{"compound": "Cs2GeP2", "space_group": "Ibam", "method": "ML-HSE06", "predicted energy band gap [eV]": 1.85}
{"compound": "GePSe3", "space_group": "C2", "method": "ML-HSE06", "predicted energy band gap [eV]": 1.91}
{"compound": "MnTe2O8", "space_group": "C2/m", "method": "ML-HSE06", "predicted energy band gap [eV]": 3.04}
{"compound": "BeLaH5", "space_group": "Imm2", "method": "ML-HSE06", "predicted energy band gap [eV]": 1.70}
{"compound": "InW7Te16", "space_group": "Pm", "method": "ML-HSE06", "predicted energy band gap [eV]": 0.00}
{"compound": "CdMg15Ge16Sb31P", "space_group": "P1", "method": "ML-HSEsol", "predicted energy band gap [eV]": 0.89}
{"compound": "CrTlCsCl6", "space_group": "P312", "method": "ML-HSE06", "predicted energy band gap [eV]": 1.06}
{"compound": "Cu2Si6TeH3N9", "space_group": "C2/m", "method": "ML-G0W0 with spin-orbit coupling", "predicted energy band gap [eV]": 3.25}